Estimates, from a fitted model

# ML-estimated fundamental gap [eV]
BaHgGeO4, 3.3
Pb0.7Ag0.3Se, 0.33
K3PO4, 6.1
KSb2CuSe4, 1.1
LiMo0.7W0.3O2, 1.2
La4InScS9, 2.1
Pb0.99Ba0.01ZrO3, 3.5
cubic CdAgP (F-43m), 0.50
AgBiBaSe3, 1.0
Li2Cu4Si2Ge2O11, 3.1
Sc1.93Sn0.07O3, 5.9
tetragonal BaLi2TiTe4 (I-42m), 1.1
Ag2CdSnS4, 1.8
monoclinic SbOs0.2Pt0.8Se (P21/c), 0.46
Ba0.9Sr0.1ZrN2, 1.9
orthorhombic CsEr2Ag3Se5 (Cmcm), 1.8